Machine-learning estimates, not calculations

Task: estimate the estimated HSE06 result for manganese diffusing interstitially in 4H-silicon carbide (charge state +2).
Answer: migration barrier 2.83 eV

Task: estimate the ML-estimated HSE06 result for titanium diffusing interstitially in monoclinic hafnium oxide (charge state +3).
Answer: migration barrier 2.62 eV